These calculated values have been blurred a little, so none is exact

According to approximate HSE06, substitutional Ge on the Al site with an empty Al lattice site as its nearest neighbour in alpha-Al2O3 [R-3c] (remark: Ge_Al–v_Al(+2) can rearrange into a lower defect; the host may rearrange around Ge_Al–v_Al(+2); Ge_Al–v_Al can rearrange into a lower defect) has a transition level above valence band (+2/+1) of 0.17 eV. According to approximate HSE06, substitutional Al on the Zr site with a single Ge atom replacing Zr as its nearest neighbour in monoclinic ZrO2 has a transition level above valence band (-1/-3) of 3.71 eV. According to approximate HSE06, Zr on the Hf sublattice paired with La substituting for Hf at nearest-neighbour distance in HfO2 [Pca21] (remark: the host may rearrange around La_Hf–Zr_Hf(+1)) has a +1/0 level relative to the VBM of 0.12 eV. At the approximate HSE06 level, one Mg atom in place of a host Ga atom and the Li interstitial side by side in wurtzite GaN shows a binding energy (Fermi level at the valence band's top) of 0.38 eV. At the approximate HSE06 level, Be on Si's site next to P on Si's site in 4H-SiC [P63mc] shows a binding energy (positive if they attract) (Be_Si(-1) + P_Si(+1) → Be_Si–P_Si(0)) of 0.35 eV. According to approximate HSE06, Al on Si's site next to Au on Si's site in diamond cubic Si has a pair binding energy at total charge -1 of 0.42 eV. According to approximate HSE06, the La_Hf substitutional defect directly beside La substituting for Zr in HfZrO4 [Pc] (an ordered alloy) (remark: the host may rearrange around La_Hf–La_Zr(+2); the host may rearrange around La_Hf–La_Zr(+1)) has a +2/+1 level, VBM-referenced of 0.73 eV.